Surrogate-model predictions

CoSn2(110) (I4/mcm) on NaInSe2(01-12) (R-3m) by ML-r2SCAN+rVV10 (remark: this method failed a lab check: work of separation) -> interface separation energy 0.62 J m-2
Mo3Si(110) (Pm-3n) on ScAlN2(010) (Pmc2_1) [wurtzite (10-10)] by ML-r2SCAN+rVV10 (remark: this method failed a lab check: work of separation) -> interface separation energy 3.02 J m-2